Estimates for ideal, clean interfaces

According to ML-estimated r2SCAN+rVV10, β′-TaRu(101) deposited on hcp Tl(10-10) has an interface separation energy of 2.01 J m-2.
At the ML-estimated r2SCAN+rVV10 level, hexagonal MoC(10-10) deposited on cubic V3Sb(111) shows an interface separation energy of 4.67 J m-2.
According to ML-estimated r2SCAN+rVV10, Pm-3m LaMg(110) on I-42d MgSiAs2(100) (remark: this method failed a lab check: work of separation) has an interface separation energy of 2.24 J m-2.
At the ML-estimated r2SCAN+rVV10 level, Ta-ended ε-TaN-structured TaN(0001) with a La(001) overlayer (remark: this method has passed no lab check, and failed one on pairs that react) shows a work of interfacial separation per unit area of 3.57 J m-2.
According to ML-estimated r2SCAN+rVV10, P-3m1 La2O3(0001) on Pnma GdAlO3(110) has an interface separation energy of 1.47 J m-2.
At the ML-estimated r2SCAN+rVV10 level, orthorhombic InS(100) deposited on cubic AlAs(110) shows an interface separation energy of 0.99 J m-2.
At the ML-estimated r2SCAN+rVV10 level, P-3m1 Sb2Te(0001) on I-4 Ni3P(101) shows an interface separation energy of 1.43 J m-2.
At the ML-estimated r2SCAN+rVV10 level, bcc Li(110) deposited on cubic LaCd(100) shows an interface separation energy of 1.4 J m-2.